Output of a DFT surrogate for known or invented materials

- orthorhombic Rb2PtS2(011)/trirutile MgSb2O6(001), coincidence cell 2: ML-r2SCAN+rVV10 (remark: this method failed a lab check) work of separation 1.15 J/m²
- rhombohedral Sr2NI(10-14)/orthorhombic perovskite NaMgF3(010): ML-r2SCAN+rVV10 (remark: this method failed a lab check) work of separation 0.90 J/m²
- cubic InAs(110)/tetragonal CuInSe2(101): ML-r2SCAN+rVV10 (remark: this method failed a lab check) work of separation 0.73 J/m²
- orthorhombic CrSBr(001)/tetragonal TaAs(001): ML-r2SCAN+rVV10 (remark: this method failed a lab check) work of separation 1.67 J/m²